Estimated by a model fitted to DFT

crystal & method & remark & work of separation (WoS) [J m-2] \\
\hline
film of VTc(110) on PtCoO$_2$(01-12) & surrogate r²SCAN+rVV10 & - & 3.7 \\
film of IrO$_2$(110) on YNiSb(100) & surrogate r²SCAN+rVV10 & this method failed a lab check: work of separation & 3 \\
P6222 NbGe2(10-10) on P-3m1 Pr2O2Se(0001) & surrogate r²SCAN+rVV10 & this method failed a lab check: work of separation & 1.4 \\
film of Pt(110) on V$_2$GaC(0001) & surrogate r²SCAN+rVV10 & - & 5.9 \\
Fd-3m PrPt2(100) on P4/mmm TiAl(101) & surrogate r²SCAN+rVV10 & - & 3.3 \\
film of InP(100) on InAs(100) & surrogate r²SCAN+rVV10 & - & 3.2 \\
P4/nmm LaCuOSe(102) on I4/mmm Sr2TiO4(001) & surrogate r²SCAN+rVV10 & - & 1 \\
film of MoP(10-10) on Cu$_2$HgSiSe$_4$(010) & surrogate r²SCAN+rVV10 & this method failed a lab check: work of separation & 0.9 \\
film of HfC(100) on RbBr(100) & surrogate r²SCAN+rVV10 & this method failed a lab check: work of separation & 0.3 \\
film of Ta$_2$AlC(0001) on TaSi$_2$(0001) & surrogate r²SCAN+rVV10 & - & 5.3 \\
film of Ti$_2$AlN(0001) on BaNb$_7$O$_9$(001) & surrogate r²SCAN+rVV10 & - & 2.4 \\
film of V$_3$Ge(110) on ZnSe(110) & surrogate r²SCAN+rVV10 & this method failed a lab check: work of separation & 2.6 \\